Machine-learning estimates, not calculations

Formula; Theory; Remark; Work of separation [J/m²]
KBr(110) (Fm-3m) deposited on BN(0001) (P63/mmc); ML-estimated r2SCAN+rVV10; -; 0.2
NdMg2(110) (Fd-3m) deposited on RbSmSe2(10-14) (R-3m); ML-estimated r2SCAN+rVV10; this method failed a lab check: work of separation; 1
Co2MnSi(111) (Fm-3m) deposited on NiSb(10-10) (P63/mmc); ML-estimated r2SCAN+rVV10; -; 2.8
Cu(110) (Fm-3m) deposited on BaGeF6(01-12) (R-3m); ML-estimated r2SCAN+rVV10; this method failed a lab check: work of separation; 0.6
AlB2(10-12) (P6/mmm) deposited on NaAlF4(010) (Cmcm); ML-estimated r2SCAN+rVV10; this method failed a lab check: work of separation; 0.4
P21/c XeF4(10-2) on Imma NiFe2O4(100) [spinel (110)]; ML-estimated r2SCAN+rVV10; -; 1.8
CoGa(110) (Pm-3m) deposited on Ti2C(100) (Fd-3m); ML-estimated r2SCAN+rVV10; -; 3.2
BAs(110) (F-43m) deposited on RbTmS2(10-14) (R-3m); ML-estimated r2SCAN+rVV10; -; 0.5
Fd-3m YPt2(100) on P63/mmc Ru(0001); ML-estimated r2SCAN+rVV10; -; 3.5
Cr3C(011) (Pnma) deposited on NiSi2(110) (Fm-3m); ML-estimated r2SCAN+rVV10; -; 4.1
TaSi2(10-10) (P6422) deposited on AgCd2GaS4(100) (Pmn21); ML-estimated r2SCAN+rVV10; this method failed a lab check: work of separation; 1.8
Fm-3m ScSb(100) on Fm-3m Al(100); ML-estimated r2SCAN+rVV10; -; 1.2